Machine-learning estimates for possibly hypothetical materials (not first-principles results)

Calculations on the rubidium tin sulfide Rb₂Sn₂S₅ (#15) (evaluated at temperature T = 300 K) with ML-r2SCAN+rVV10 yield a phonon thermal conductivity of the isotopically pure crystal of 0.79 W/mK. With ML-r2SCAN, we obtain for Mo1 O12 P3 Ti1 (#9) a r2SCAN-BTE orientationally averaged lattice thermal conductivity at 300 K in the isotopically pure limit of 1.57 W/mK. Calculations on ZnInAsS (R3m) with ML-r2SCAN yield a r2SCAN-BTE orientationally averaged lattice thermal conductivity at 300 K in the isotopically pure limit of 8.6 W/mK. Calculations on O6 Sb1 Ta1 Ti1 (#146) (evaluated at temperature T = 300 K) with ML-r2SCAN yield a phonon thermal conductivity of the isotopically pure crystal of 2.91 W/mK. Calculations on C15H18ClNO2 (P-1) with ML-r2SCAN yield a r2SCAN-BTE orientationally averaged lattice thermal conductivity at 300 K in the isotopically pure limit of 1.42 W/mK. Calculations on Bi5AgSe8 (F-43m) (at 300 K) with ML-r2SCAN+rVV10 yield a phonon thermal conductivity of the isotopically pure crystal of 0.48 W/mK. With ML-r2SCAN, we obtain for As1 Br1 Mn1 S2 (#12) (evaluated at temperature T = 300 K) a phonon thermal conductivity of the isotopically pure crystal of 1.53 W/mK. Calculations on K2Se5 (C2/m) (at 300 K) with ML-r2SCAN+rVV10 yield a phonon thermal conductivity of the isotopically pure crystal of 0.83 W/mK. Calculations on the nickel mercury calcium telluride NiHg₂CaTe₄ (#121) with ML-r2SCAN yield a r2SCAN-BTE orientationally averaged lattice thermal conductivity at 300 K in the isotopically pure limit of 0.45 W/mK. Calculations on the strontium gallium nitride Sr₃Ga₂N₄ (#52) with ML-r2SCAN yield a r2SCAN-BTE orientationally averaged lattice thermal conductivity at 300 K in the isotopically pure limit of 2.72 W/mK. With ML-r2SCAN+rVV10, we obtain for the beryllium cadmium oxide BeCdO₂ (#115) (temperature: 300) a r2SCAN-BTE orientationally averaged lattice thermal conductivity at 300 K in the isotopically pure limit of 14.5 W/mK. Calculations on Au4 Be3 O18 Pd2 Pt3 (#6) (evaluated at temperature T = 300 K) with ML-r2SCAN yield a phonon thermal conductivity of the isotopically pure crystal of 22.8 W/mK.